Surrogate-model predictions

formula, space group, case, functional, remark, result
4H-SiC, -, 1NN complex of Ta on the C sublattice with F at a site normally held by C, estimated HSE06, shallow levels aren't counted, +2/+1 ionization level above the VBM 2.18 eV
wurtzite GaN, -, substitutional Y on the Ga sublattice beside substitutional As on the N sublattice, surrogate HSE06, shallow levels aren't counted, transition level above valence band (+2/+1) 0.12 eV
α-Al2O3, -, nearest-neighbour pair of the Sn_Al substitutional defect and B on the Al sublattice, ML-HSE06, shallow levels aren't counted, transition level above valence band (-1/-3) 7.45 eV
monoclinic HfO2, -, silicon substituting for oxygen paired with a V_O vacancy, surrogate HSE06, shallow levels aren't counted, +4/+2 thermodynamic level (from VBM) 2.4 eV
zinc-blende InP, -, Ga on P's site next to Sr on In's site, ML-estimated HSE06, shallow levels aren't counted, transition level above valence band (-1/-2) 1.25 eV
monoclinic Ga2O3, -, complex of an interstitial Cl atom and K at an interstitial site at nearest-neighbour separation, ML-predicted HSE06, shallow levels aren't counted, position of the +1/0 level above the VBM 3.13 eV
h-BN, P63/mmc, Ga in place of one B atom next to a Cr_i interstitial, ML-estimated HSE06, shallow levels aren't counted, +1/0 ionization level above the VBM 2.8 eV
α-quartz SiO2, -, substitutional Zn on the Si site adjacent to C occupying one Si site, surrogate HSE06, shallow levels aren't counted, location of ε(+1/0) above the valence band edge 0.81 eV
zinc-blende GaAs, F-43m, "As on Ga's site next to interstitial vanadium (V, which isn't a vacancy)", surrogate HSE06, shallow levels aren't counted, transition level above valence band (+1/0) 1.12 eV
anatase (TiO2), -, complex of In replacing a Ti atom and a Nb atom occupying a Ti site, estimated HSE06, shallow levels aren't counted, thermodynamic +2/+1 level above the valence band 0.62 eV
quartz-type GeO2, -, first-neighbour pair formed by a vacancy left by a missing Ge atom and an empty Ge lattice site, surrogate HSE06, shallow levels aren't counted, -2/-4 level relative to the VBM 4.69 eV
zinc-blende GaSb, -, B occupying one Ga site adjacent to the S-on-Sb substitution, ML-HSE06, shallow levels aren't counted, transition level above valence band (+1/-1) 0.61 eV
bixbyite In2O3, Ia-3, Hf on In's site next to Sc on In's site, ML-predicted HSE06, shallow levels aren't counted, thermodynamic charge transition level (+2/+1) from the valence band 0.09 eV